Estimates from a network trained on simulations for real and hypothetical materials (not calculations).

compound  space group  theory  surface energy per unit area [J m-2]
Cs1 Ni2 O7 P1 Si1(0001) surface  R-3, No. 148  ML-r²SCAN+U+rVV10  0.21
Rh3 V1 Zn2(100) surface  P4/m, No. 83  ML-DFT-r2SCAN  2.14